Calculated results with some random noise added

O vacancy in polar orthorhombic HfO2 was studied in approximate HSE06, where its +2/+1 thermodynamic level (from VBM) equals 4.24 eV.
Within approximate HSE06, N occupying one C site paired with N at a site normally held by C at nearest-neighbour distance in 4H-SiC (remark: N_C–N_C(+1) may not be converged) is found to have a transition level above valence band (+1/0) of 2.55 eV.